Estimates, from a fitted model

compound | ML-estimated elastic constant C11 [GPa]
Kr₀.₇Co₀.₃ (#225), 28.6
Mn₀.₈Ni₀.₂, 147
MgLiF₃, 144
SnCd2, 67
Ca₇Mn₄O₁₅, 259
La₇Cr₀.₄Ni₂.₆, 47.7
CrRuNi, 339
BaCl₆, 18.9
Mo₀.₅Mn₀.₅, 246
La₈Se₈.₆₄O₀.₃₆, 165
Ti₀.₈Cr₀.₂, 171
cubic perovskite rubidium strontium fluoride, 89
Nb0.41Mo0.59, 381
CsRbCl₂, 36.9
Sr₃Lu₂O₆, 187
CrPt₄, 331